Machine-learning estimates, not calculations

We ran ML-HSE06 on the Ta–Be complex (Ta_Hf–Beᵢ) in m-HfO₂ and found that its E_bind for Fermi energy at the conduction band edge (positive = bound) is 0.2 eV.
When the Ge–Sc complex (Ge_Si–Sc_C) in 4H-SiC is calculated with estimated HSE06, the E_bind for Fermi energy at the valence band edge (positive = bound) is 0.26 eV.